# Approximate values from a learned model for materials that may not exist (not calculations)

Crystal  Space group  System  Theory  Remark  Result
FeP₂(101) [Pnnm] with a Ba₂PCl(10-14) [R-3m] overlayer  -  -  ML-r2SCAN+rVV10  this method failed a lab check  work per unit area to separate the interface into two free surfaces 1.37 J/m^2
Ba₂Ta₆O₁₅(SeO₃)₂  C2/m, No. 12  (001) face, from the bulk band edges  ML-r2SCAN  -  valence band maximum below the vacuum level 6.18 eV